Values estimated by a neural network

When NaInBiSb3 in Pnma is calculated with ML-DFT-r2SCAN, the electronic dielectric constant is 18.